ML-r2SCAN gives LiBaN (F-43m) a Poisson's coefficient ν of 0.34.

ML-r2SCAN gives La<sub>4</sub>Co (I4<sub>1</sub>/amd) a Poisson's coefficient ν of 0.30.

ML-r2SCAN predicts that CaY2PtAl3Ge2 (Amm2) has a Poisson's coefficient ν of 0.22.

ML-r2SCAN predicts that Ta4NbFe (C2/m) has a Poisson's coefficient ν of 0.34.

ML-r2SCAN predicts that CaY<sub>2</sub>Cu<sub>6</sub> (P6/mmm) has a Poisson's coefficient ν of 0.38.

ML-r2SCAN predicts that Y<sub>3</sub>Ge<sub>4</sub> (Cmcm) has a Poisson's coefficient ν of 0.23.

ML-r2SCAN gives MgPt<sub>2</sub>Al (Cmcm) a Poisson's coefficient ν of 0.32.

ML-r2SCAN gives La<sub>3</sub>Ti<sub>2</sub>WN<sub>6</sub> (C2/m) a Poisson's coefficient ν of 0.26.

ML-r2SCAN gives Y2CoRuAl (Imm2) a Poisson's coefficient ν of 0.34.

ML-r2SCAN predicts that Sr<sub>2</sub>PdV<sub>2</sub>P<sub>3</sub> (P6<sub>3</sub>/mmc) has a Poisson's coefficient ν of 0.26.

ML-r2SCAN gives Cd<sub>8</sub>Ga<sub>3</sub> (C2/m) a Poisson's coefficient ν of 0.39.

ML-r2SCAN predicts that Ta<sub>4</sub>Co<sub>2</sub>Nb (Fd-3m) has a Poisson's coefficient ν of 0.32.